compound & symmetry & system & theory & remark & result \\
\hline
Ti2Ga3 on AlP(110) & - & - & ML-r2SCAN with HSE06 band edges & this method failed a lab check & n-type Schottky barrier 0.57 eV \\
PtP$_2$S$_6$ & C2/m & - & ML-rev-vdW-DF2 & - & E$_f$ -0.25 eV per atom \\
NbTa2N2 & I4/mmm & - & ML-r2SCAN, from the Fermi surface & - & average plasma frequency 5.99 eV \\
K$_2$BaV$_2$P$_4$O$_{16}$ & C2/m & (101)-oriented surface, from the bulk band edges & ML-r2SCAN & - & valence band maximum below the vacuum level 5.73 eV \\
FeLiBi$_2$O$_6$ & R3 & - & ML-r2SCAN+U and HSE06 & - & static dielectric constant 27.4 \\
Li$_6$HoB$_3$O$_9$ & P2$_1$/c & $\mathrm{N_{O}}$ & ML-r2SCAN with HSE06 band edges & further charges may be stable; 4f levels left out & (0/+1) level relative to the valence band maximum 0.67 eV \\
a-Ba$_2$In$_2$O$_5$–4H-SiC interface & - & - & ML-r2SCAN with hybrid band edges & a learned potential made the glass; this method failed a lab check & conduction band offset (Ba$_2$In$_2$O$_5$ minus 4H-SiC) -1.27 eV \\
InSe & R3m & F on Se's site & ML-HSE06 & further charges may be stable & (0/+1) level relative to the valence band maximum 0.92 eV \\
KCuO2 & Immm & - & ML-r2SCAN+U & - & hole effective mass m$_p$* 2.61 mₑ \\
Al(001) on Pt2Si(100) (ThH2 structure) & - & - & ML-r2SCAN+rVV10 & this method failed a lab check & separation work 3.22 J/m^2 \\
CdBi$_2$Cs$_4$Cl$_{12}$ & Cm & - & ML-r2SCAN+rVV10 & - & hole effective mass m$_p$* 1.27 mₑ \\
amorphous SiO2/HfO2 with an oxide layer of Ti, at 3.6×10¹⁴ cations/cm² & - & - & ML-r2SCAN & a learned potential made the glass; this method failed a lab check; the HfO2 is largely crystalline & Vth change -0.090 V \\
Si$_4$H$_{32}$Cl$_2$O$_{20}$P$_4$Mg & P$\bar{1}$ & - & ML-r2SCAN+rVV10 & - & E$_f$ -1.31 eV per atom \\
BaCdSe2 & Pmn21 & (012) surface, from the bulk band edges & ML-HSE06 & - & valence band maximum below the vacuum level 5.14 eV \\
Ta$_{16}$Au$_3$O$_{23}$ & Cmmm & - & ML-HSE06 & - & predicted bandgap 0.00 eV \\
K2NaIn3I6 & C2/m & - & ML-r2SCAN+rVV10 & - & shear modulus μ 7.1 GPa \\
Ru$_2$B$_3$ on 3C-SiC(001) & - & - & ML-r2SCAN & - & interface energy 1.59 J/m^2 \\
Zr2Si on AlN(0001) & - & - & ML-r2SCAN & - & interface energy 1.99 J/m^2 \\
Na$_2$Rb$_2$GeS$_4$ & C2/c & - & ML-r2SCAN+rVV10 & - & shear modulus μ 10.9 GPa \\
Zr$_3$In on CdTe(001) & - & - & ML-r2SCAN & - & interface energy 0.00 J/m^2 \\
SrAc2Cu3PO8 & C2/m & Fr on Sr's site, in the growth that favours it most & ML-r2SCAN+rVV10 with HSE06 band edges & further charges may be stable & energy of defect formation with the Fermi level at the gap centre 0.78 eV \\
W(111)/single-layer GaTe contact & - & - & ML-r2SCAN+rVV10 with HSE06 band edges & this method failed a lab check & n-type Schottky barrier 1.11 eV \\
cubic DyH$_2$(111) on cubic YN(100) & - & - & ML-r2SCAN+rVV10 with HSE06 band edges & this method failed a lab check; 4f levels left out & n-type Schottky barrier -0.30 eV \\
In$_{0.625}$Al$_{0.25}$Ga$_{0.125}$As/AlAs heterostructure on a (110) GaAs$_{0.375}$P$_{0.625}$ substrate & - & - & ML-HSE06 + spin-orbit coupling & this method failed a lab check & conduction-band edge of AlAs above that of In$_{0.625}$Al$_{0.25}$Ga$_{0.125}$As 0.20 eV \\